1. amorphous Ti58Zn31Cu11 oxide: ML-r2SCAN+rVV10 (remark: a learned potential made the glass) mass density 4.6 g/cc
2. a-W₂₁.₈Zn₅.₂La₅.₅O₄₄.₅N₂₂.₉: ML-r2SCAN+rVV10 (remark: a learned potential made the glass) mass density 7.1 g/cc
3. a-SnGeTeSe (atomic ratio Sn:Ge:Te:Se = 22:24:37:17): ML-r2SCAN+rVV10 (remark: a learned potential made the glass) mass density 5.6 g/cc
4. FeSiB metallic glass (atomic ratio Fe:Si:B = 72:14:14): ML-r2SCAN (remark: a learned potential made the glass) mass density 7.0 g/cc
5. a-NaSbS (atomic ratio Na:Sb:S = 36:32:32): ML-r2SCAN+rVV10 (remark: a learned potential made the glass) mass density 4.2 g/cc
6. Hf0.74Al0.14Mg0.12O0.724N0.724 glass: ML-r2SCAN+rVV10 (remark: a learned potential made the glass) mass density 8.7 g/cc
7. amorphous In54Ga36Al10 oxide: ML-r2SCAN+rVV10 (remark: a learned potential made the glass) mass density 6.0 g/cc
8. a-ZnAsTe (atomic ratio Zn:As:Te = 7:31:62): ML-r2SCAN+rVV10 (remark: a learned potential made the glass) mass density 5.4 g/cc
9. a-CoNiSiB (atomic ratio Co:Ni:Si:B = 28:23:11:38): ML-r2SCAN (remark: a learned potential made the glass) mass density 7.0 g/cc
10. a-Si₂₄.₈Y₁₃.₅Al₅.₂O₁₄.₁N₄₂.₄: ML-r2SCAN+rVV10 (remark: a learned potential made the glass) mass density 3.8 g/cc
11. a-GeTeSe (atomic ratio Ge:Te:Se = 10:71:19): ML-r2SCAN+rVV10 (remark: a learned potential made the glass) mass density 5.4 g/cc
12. amorphous Cu44Zr20Ni25Si11: ML-r2SCAN (remark: a learned potential made the glass) mass density 7.8 g/cc
13. amorphous Zn64Ge18W11Al7 oxide: ML-r2SCAN+rVV10 (remark: a learned potential made the glass) mass density 5.5 g/cc
14. FeCoBP metallic glass (atomic ratio Fe:Co:B:P = 44:35:7:14): ML-r2SCAN (remark: a learned potential made the glass) mass density 7.6 g/cc
15. a-Al₂₀.₃Ta₁₄.₁O₆₅.₆: ML-r2SCAN+rVV10 (remark: a learned potential made the glass) mass density 5.6 g/cc
16. a-Zr₁₉.₃Al₁₀.₉Nb₂.₅Y₂.₅O₆₄.₉: ML-r2SCAN+rVV10 (remark: a learned potential made the glass) mass density 4.9 g/cc
17. amorphous Si43W23S25Se9: ML-r2SCAN+rVV10 (remark: a learned potential made the glass) mass density 5.6 g/cc
18. amorphous Mg80Nb20 oxide: ML-r2SCAN+rVV10 (remark: a learned potential made the glass) mass density 3.7 g/cc
19. amorphous Si44La29P27 oxide: ML-r2SCAN+rVV10 (remark: a learned potential made the glass) mass density 3.7 g/cc
20. amorphous Sb41W10Te49: ML-r2SCAN+rVV10 (remark: a learned potential made the glass) mass density 6.2 g/cc
21. a-Al₂₃.₁Si₁₃.₂Ba₃.₆O₅₁.₁N₉: ML-r2SCAN+rVV10 (remark: a learned potential made the glass) mass density 3.2 g/cc
22. a-Hf₁₆.₃Zr₉.₁Nb₄.₆Ge₂.₆O₆₇.₄: ML-r2SCAN+rVV10 (remark: a learned potential made the glass) mass density 7.2 g/cc
23. CoLaBP metallic glass (atomic ratio Co:La:B:P = 47:14:28:11): ML-r2SCAN (remark: a learned potential made the glass) mass density 6.9 g/cc
24. amorphous Si12Ge4Se84: ML-r2SCAN+rVV10 (remark: a learned potential made the glass) mass density 3.9 g/cc